Properties predicted by machine learning (not calculations):

Calculations on orthorhombic Sn5Y2 (#59) with ML-r²SCAN yield an electrical resistivity at 300 K of 25 uOhm cm.
With ML-r²SCAN, we obtain for orthorhombic Ag3F2O (#71) an electrical resistivity at 300 K of 80 uOhm cm.
With ML-r²SCAN, we obtain for trigonal InPtSc (#157) an electrical resistivity at 300 K of 45 uOhm cm.
With ML-r²SCAN, we obtain for Zr2SnC (P63/mmc) an electrical resistivity at 300 K of 17 uOhm cm.
Calculations on BaAu11Zn (C2/m) with ML-PBEsol+SOC yield an electrical resistivity at 300 K of 20 uOhm cm.
With ML-PBEsol+SOC, we obtain for orthorhombic CuGa4 (#68) an electrical resistivity at 300 K of 16 uOhm cm.
With ML-r²SCAN, we obtain for hexagonal Ta6TiW5 (#194) an electrical resistivity at 300 K of 22 uOhm cm.
Calculations on tetragonal Np2Se3Zr4 (#97) with ML-PBEsol+SOC yield an electrical resistivity at 300 K of 145 uOhm cm.
With ML-r²SCAN, we obtain for UNb3 (Fm-3m) an electrical resistivity at 300 K of 26 uOhm cm.
Calculations on tetragonal AgNi5P (#123) with ML-PBEsol+SOC yield an electrical resistivity at 300 K of 16 uOhm cm.
Calculations on tetragonal La5Ni6 (#128) with ML-GGA-PBEsol yield an electrical resistivity at 300 K of 149 uOhm cm.
With ML-PBEsol+SOC, we obtain for orthorhombic GaPdZr2 (#38) an electrical resistivity at 300 K of 69 uOhm cm.
With ML-r²SCAN, we obtain for orthorhombic Ag2Ca (#74) an electrical resistivity at 300 K of 8 uOhm cm.
Calculations on tetragonal Ag2Au9Sr10Zn (#123) with ML-r²SCAN yield an electrical resistivity at 300 K of 24 uOhm cm.
Calculations on tetragonal Ga3LaPr4Sb3 (#99) with ML-r²SCAN yield an electrical resistivity at 300 K of 57 uOhm cm.
With ML-r²SCAN, we obtain for trigonal B3MnNbTi (#156) an electrical resistivity at 300 K of 33 uOhm cm.
Calculations on monoclinic AlAs3CaGeY (#11) with ML-GGA-PBEsol yield an electrical resistivity at 300 K of 58 uOhm cm.
With ML-r²SCAN, we obtain for orthorhombic Rb3Sn4Zn (#59) an electrical resistivity at 300 K of 82 uOhm cm.
With ML-r²SCAN, we obtain for rhombohedral Cr3NO (#167) an electrical resistivity at 300 K of 71 uOhm cm.
Calculations on cubic Ga7Pd3 (#229) with ML-r²SCAN yield an electrical resistivity at 300 K of 18 uOhm cm.
Calculations on monoclinic P4V7 (#12) with ML-GGA-PBEsol yield an electrical resistivity at 300 K of 128 uOhm cm.
With ML-r²SCAN, we obtain for Zr2Pd21B6 (Fm-3m) an electrical resistivity at 300 K of 25 uOhm cm.
With ML-PBEsol+SOC, we obtain for V2AlC (P63/mmc) an electrical resistivity at 300 K of 17 uOhm cm.
With ML-PBEsol+SOC, we obtain for cubic ScW3 (#221) an electrical resistivity at 300 K of 21 uOhm cm.
With ML-r²SCAN, we obtain for tetragonal Ge3InNi4Sr2 (#115) an electrical resistivity at 300 K of 27 uOhm cm.
Calculations on Sc8Sn3BiPt24 (R3m) with ML-GGA-PBEsol yield an electrical resistivity at 300 K of 63 uOhm cm.
With ML-r²SCAN, we obtain for orthorhombic AgCu7 (#47) an electrical resistivity at 300 K of 2.2 uOhm cm.
With ML-r²SCAN, we obtain for ZrRuSi (Pnma) an electrical resistivity at 300 K of 71 uOhm cm.
Calculations on hexagonal GeNb3P6 (#182) with ML-r²SCAN yield an electrical resistivity at 300 K of 53 uOhm cm.
Calculations on orthorhombic Ga9Rh2Y3 (#71) with ML-r²SCAN yield an electrical resistivity at 300 K of 43 uOhm cm.
With ML-r²SCAN, we obtain for orthorhombic In2Pd5 (#72) an electrical resistivity at 300 K of 9 uOhm cm.
With ML-GGA-PBEsol, we obtain for BaFe3Ge2 (R-3m) an electrical resistivity at 300 K of 56 uOhm cm.